Estimated by a model fitted to DFT

Crystal	Case	Method	Remark	Result
baddeleyite-type hafnium dioxide	complex of substitutional Sn on the Hf site and substitutional Na on the Hf site	estimated hybrid DFT (HSE06)	shallow levels aren't counted	transition level below conduction band (-3/-5) 0.58 eV
4H-carborundum	complex of interstitial Na and substitutional Au on the C site	surrogate hybrid DFT (HSE06)	shallow levels aren't counted	transition level below conduction band (+1/0) 2.09 eV